Output of a DFT surrogate:

AgTaCl6 (#163) by ML-r2SCAN + SOC -> valence spin splitting coefficient α 0.000 eV Å
NaCuThSe3 (#63) by ML-r2SCAN+rVV10 and HSE06 -> strongest infrared line's intensity 394 km/mol
Ag2ZnTeS4 (I-42m) by ML-hybrid DFT (HSE06) -> predicted least direct gap with spin-orbit coupling 1.5 eV
Ca3La3Mg4Zn4 (#123) by ML-DFT (r2SCAN) -> interband ε2 (1.5 eV) 22